Predictions of a model fitted to DFT for known or invented materials

monoclinic YCu₃GeAs₂Pd₃ in P2/m, #10; ML-r²SCAN; interband ε2 (0.5 eV): 63
orthorhombic SrCdS₂ in Pna2₁, #33; ML-r²SCAN; largest longitudinal e: 0.78 C/m²
Sc₂S₃(001) [Fddd]/Ho₂O₃(110) [Ia3̄] stack; ML-r2SCAN+rVV10; interface dipole: 1.87 eV
trigonal MgGeIrO₆ in P3̄1c, #163; ML-HSE06; reflectance below the gap: 0.195
orthorhombic Sc₅MgIn₄ in Pmmm, #47; ML-r²SCAN; highest plasma frequency: 3.29 eV
rhombohedral Zn₃Ga₂S₆ in R3, #146; ML-r²SCAN; largest shear d: 3.7 pC/N
monoclinic Mg₂CaWO₆ in P2₁/c, #14; ML-r2SCAN+U; hole density of states mass: 7.9 m_e
Co₂AlSi₂(0001) [P3̄m1]/WO₃(001) [P4/nmm], lattice match 2; ML-r2SCAN+rVV10 with HSE06 band edges (remark: this method failed a lab check); hole barrier: 2.42 eV